Machine-learning estimates, not calculations

Mo(110) [Im-3m] grown on RuTe2(100) [Pa-3] | ML-r²SCAN+rVV10 (remark: this method failed a lab check: work of separation) | ideal work of separation (W_sep): 2.54 J m-2
Ag2F(01-11) [P-3m1] grown on V8N(110) [P42/mnm] | ML-r²SCAN+rVV10 | ideal work of separation (W_sep): 3.54 J m-2
R32 Ni3Se2(10-11) on Pnma SrNbO3(010) | ML-r²SCAN+rVV10 | ideal work of separation (W_sep): 1.58 J m-2
Pt(111) coating on TiAl-terminated Ti3AlN(111) | ML-r²SCAN+rVV10 (remark: this method has passed no lab check, and failed one on pairs that react) | separation work: 5.85 J m-2
Be(0001) [P63/mmc] grown on YGa2(10-11) [P6/mmm] | ML-r²SCAN+rVV10 | ideal work of separation (W_sep): 2.32 J m-2
Pd(111) [Fm-3m] grown on YCuS2(100) [Pnma] | ML-r²SCAN+rVV10 (remark: this method failed a lab check: work of separation) | ideal work of separation (W_sep): 1.9 J m-2
Fm-3m NdSe(100) on P63mc AlN(10-10) | ML-r²SCAN+rVV10 (remark: this method failed a lab check: work of separation) | ideal work of separation (W_sep): 1.34 J m-2
Pm-3m LaZn(100) on Fd-3m Ti2C(100) | ML-r²SCAN+rVV10 | ideal work of separation (W_sep): 2.72 J m-2